# Output of a DFT surrogate for real and hypothetical materials

According to an ML model of a dielectric-dependent hybrid + spin-orbit coupling, the β-Al1.5In0.25Ga0.25O3/β-Al0.75In0.5Ga0.75O3 interface on β-Al0.75Ga1.25O3(001) (remark: this method failed a lab check) has a valence band discontinuity ΔEv (positive if higher in β-Al1.5In0.25Ga0.25O3) of -0.45 eV.
At the ML-HSE06 level, a Cl dopant on an O site in aluminum niobate in C2/m, no. 12 (remark: further charges may be stable) shows a (1+/0) charge transition level above the VBM of 4.08 eV.
According to ML-r²SCAN+rVV10, tantalum tungsten germanium silicon oxide glass (W/(Ta+W+Ge+Si) = 0.35, Ge/(Ta+W+Ge+Si) = 0.16, Si/(Ta+W+Ge+Si) = 0.06) (remark: a learned potential made the glass) has a Young's modulus of elasticity of 56 GPa.
According to ML-r2SCAN, TbNiBi in F-43m has a static dielectric constant ε0 of 22.3.
According to ML-r2SCAN, TaVRu in Pnma, no. 62 has an intraband plasma energy at the r2SCAN level of 3.33 eV.
At the ML-HSE06 level, Sr3HfSe5 in P4/mbm shows an estimated bandgap energy of 1.30 eV.
At the ML-r2SCAN level, the (3 3 1) surface of ordered ZnSe0.25S0.75 in P-43m, no. 215 shows an E_surf of 0.68 J/m^2.
According to ML-r2SCAN, MgZnCl4 in I41cd has a shear modulus G of 5.4 GPa.
According to ML-r2SCAN, HfF3Al8 in Cm, no. 8 has a shear modulus G of 33.9 GPa.
At the ML-r2SCAN level, CsBe2HgO2 in Pnma, no. 62 (remark: without LO-TO splitting) shows a highest optical phonon frequency at Γ of 1194 cm⁻¹.
At the ML-r²SCAN on a learned potential's paths level, O migration by the vacancy mechanism in C18H21O6P in P1 (charge: -2, path: the easiest) shows a migration energy barrier of 1.09 eV.
According to ML-HSE06 + spin-orbit coupling, the In0.625Al0.375As/In0.9375Ga0.0625P interface on GaSb(001) (remark: this method failed a lab check) has a conduction band discontinuity ΔEc (positive if higher in In0.9375Ga0.0625P) of -0.01 eV.
At the ML-HSE06 level, the (11-20) surface of lanthanum lutetium oxide in P6_3cm, no. 185 (from the bulk band edges) shows an ionization energy of 5.87 eV.
At the ML-r²SCAN+rVV10 level, the (10-12) surface of In2Al in P-3m1, no. 164 shows an E_surf of 0.59 J/m^2.
According to ML-r2SCAN, Ca2Co3BC4 in Ibam has a compression modulus of 161 GPa.
According to ML-r2SCAN, fluorine in iridium at 550 K has a grain-boundary segregation free energy ΔG_seg of -1.56 eV.
According to ML-r2SCAN, ordered Mg0.3Zn0.7F2 in Cmmm, no. 65 has an electron band mass of 0.50 mₑ.
At the ML-r2SCAN level, TiTaSbO6 in Cc, no. 9 shows a hole mass of 2.18 mₑ.
According to ML-r²SCAN+rVV10, cubic Ti2C(110) covered by rhombohedral NaInSe2(10-14) (remark: this method failed a lab check) has a separation work of 2.58 J/m^2.
At the ML-r2SCAN level, ScAg in contact with β-Ga2O3(010) shows an interfacial energy of -3.73 J/m^2.
At the ML-r2SCAN level, the (10-10) surface of ScMn3Ge2 in P6_3/mmc, no. 194 shows a work function φ of 4.30 eV.
At the ML-r²SCAN+rVV10 level, BaSr2GeS4 in Imma, no. 74 shows a compression modulus of 53 GPa.
According to ML-r2SCAN, AuNb2C12As in P-3m1, no. 164 has a resistivity ρ at 300 K of 13.5 μΩ-cm.
According to ML-r²SCAN+rVV10, amorphous Hf88Ba12 oxide (remark: a learned potential made the glass) has a formation energy of -3.70 eV per atom.
According to ML-HSE06, the (110) surface of Mn2HfO6 in P42/mnm (from the bulk band edges) has an ionization energy of 8.39 eV.
According to ML-r²SCAN+rVV10 with HSE06 band edges, a Zn-site vacancy in BaCaZnTe3 in Pnma, no. 62 (remark: further charges may be stable) has a (0/1-) charge transition level above the VBM of 0.37 eV.
According to an ML model of a learned potential, amorphous Ta57As43 oxynitride with 34% N has a ρ_mass of 6.07 g/cc.
According to ML-r2SCAN, Ca3La3Au4 in Amm2, no. 38 has an estimated bandgap energy of 0.00 eV.
According to ML-r2SCAN, Ni4Zn3 in Cm, no. 8 (remark: without LO-TO splitting) has a highest optical phonon frequency at Γ of 280 cm⁻¹.
At the ML-r²SCAN+rVV10 with HSE06 band edges level, rhombohedral BaTiF6(11-20) deposited on cubic CdTe(110), fit 2 shows a valence band discontinuity ΔEv (positive if higher in BaTiF6) of -5.43 eV.
According to ML-r2SCAN, MoTc6Co in P-6m2, no. 187 has a compression modulus of 303 GPa.
At the ML-HSE06 level, a Cl dopant on an O site in BaSm2PtO5 in P4/mbm, no. 127 (remark: further charges may be stable; 4f levels left out) shows a (1+/0) charge transition level above the VBM of 2.85 eV.